{"formula": "Si0.5Sr0.31P0.19O1.785 glass", "xc": "ML-r²SCAN", "remark": "a learned potential made the glass", "static dielectric constant": 6.83}